Learned estimates of DFT results for known or invented materials.

Within ML-r2SCAN+SOC, C₆H₄Rh₂N₄Sn₂ (No. 14) is found to have an energy separation of the spin-split conduction bands of 0.0 meV. Within ML-r2SCAN+SOC, Li₂PoBr₆ (No. 162) is found to have an energy separation of the spin-split conduction bands of 0.0 meV. Within ML-r2SCAN+SOC, AlTa₃O₉ (No. 15) is found to have an energy separation of the spin-split conduction bands of 0.0 meV. Within ML-r2SCAN+SOC, LaCo(AsO4)2 (I-4m2) is found to have an energy separation of the spin-split conduction bands of 0.5 meV. Ti₃Pd₄Bi₂Sb₂ (No. 121) was studied in ML-r2SCAN+SOC, where its energy separation of the spin-split conduction bands equals 0.4 meV. Within ML-r2SCAN+SOC, TlCuTc₂O₈ (No. 12) is found to have an energy separation of the spin-split conduction bands of 0.0 meV. Within ML-r2SCAN+SOC, KLiAl₂Te₄ (No. 82) is found to have an energy separation of the spin-split conduction bands of 0.0 meV. Within ML-r2SCAN+SOC, C₁₄H₄₂ZnN₄O₁₆ (No. 5) is found to have an energy separation of the spin-split conduction bands of 0.0 meV. Within ML-r2SCAN+SOC, K₃AcSmBiSe₆ (No. 11) is found to have an energy separation of the spin-split conduction bands of 0.0 meV. Within ML-r2SCAN+SOC, Ba10(PO4)6S (P-3) is found to have an energy separation of the spin-split conduction bands of 0.0 meV. Ba₂Ge₃CaTe₆ (No. 12) was studied in ML-r2SCAN+SOC, where its energy separation of the spin-split conduction bands equals 0.0 meV. LiSrLuS₃ (No. 63) was studied in ML-r2SCAN+SOC, where its energy separation of the spin-split conduction bands equals 0.0 meV. K₃SbI₆ (No. 84) was studied in ML-r2SCAN+SOC, where its energy separation of the spin-split conduction bands equals 0.0 meV. CaClBr (No. 12) was studied in ML-r2SCAN+SOC, where its energy separation of the spin-split conduction bands equals 0.0 meV. Within ML-r2SCAN+SOC, Rb₃Sc₃TiS₈ (No. 166) is found to have an energy separation of the spin-split conduction bands of 0.0 meV. Within ML-r2SCAN+SOC, Na₂Mg₂RuH₈ (No. 55) is found to have an energy separation of the spin-split conduction bands of 0.0 meV.